Estimates for ideal, clean interfaces

At the ML-predicted r2SCAN+rVV10 level, C15 MgCu2 (100) covered by cubic TiC (100) shows a work of separation of 2.51 J/m2.

At the ML-predicted r2SCAN+rVV10 level, Pm-3m Ni3Si(100) on I4/mmm Ca4Sb2O(001) (remark: this method failed a lab check: work of separation) shows a work of separation of 2 J/m2.

At the ML-predicted r2SCAN+rVV10 level, rhombohedral PdCoO2 (01-15) covered by hexagonal Ti5Si3 (0001) shows a work of separation of 4.74 J/m2.

At the ML-predicted r2SCAN+rVV10 level, tetragonal Sn (101) covered by cubic LaH2 (111) shows a work of separation of 1.47 J/m2.